Properties predicted by machine learning for real and hypothetical materials (not first-principles results).

[ML-r²SCAN] Nd₇U₂In₇Ir₈ (P6̄2m): mean imaginary part of the interband dielectric function from 800 to 2500 nm = 39.4
[ML-r²SCAN] LaC6 (Pm-3m): Im ε_inter at ħω = 1 eV = 1.85
[ML-r²SCAN] OsRhGe2 (Pmc21): logarithmic derivative of the magnetic moment with respect to volume = 3.05
[ML-HSE06] RhBiO2Se (Cmcm): predicted min. direct gap = 1.52 eV